Estimates for ideal, clean interfaces

When trigonal Ni2In3(0001) deposited on rhombohedral Bi2Te2Se(0001) is calculated with ML-estimated r²SCAN+rVV10 (remark: this method failed a lab check: work of separation), the work of separation W_sep is 0.61 J m-2.